Machine-learning estimates, not calculations

Compound, Theory, Remark, Result
IrSi(101) covered by NbRu(110), estimated r2SCAN+rVV10, -, ideal work of separation (W_sep) 4.61 J m-2
R-3m PdCoO2(01-15) on I4/mcm KInTe2(100), estimated r2SCAN+rVV10, this method failed a lab check: work of separation, ideal work of separation (W_sep) 1.09 J m-2
CaMg2As2(0001) covered by Ca2Ge(100), estimated r2SCAN+rVV10, -, ideal work of separation (W_sep) 0.89 J m-2
P-31c Ti3O(0001) on P-3m1 Sm2O2S(0001), estimated r2SCAN+rVV10, this method failed a lab check: work of separation, ideal work of separation (W_sep) 2.9 J m-2
P-62m Pd2Si(0001) on P63/mmc Ti2GaN(0001), estimated r2SCAN+rVV10, -, ideal work of separation (W_sep) 4.58 J m-2
La(001) on B-ended ReB2(0001) (rhenium diboride structure), estimated r2SCAN+rVV10, "this method has passed no lab check, and failed one on pairs that react", separation work 3.46 J m-2
P63/mmc Pt2B(10-10) on P-3c1 Mg4Ta2O9(0001), estimated r2SCAN+rVV10, this method failed a lab check: work of separation, ideal work of separation (W_sep) 0.97 J m-2
Si2N2O(100) covered by LaZn5(0001), estimated r2SCAN+rVV10, this method failed a lab check: work of separation, ideal work of separation (W_sep) 2.74 J m-2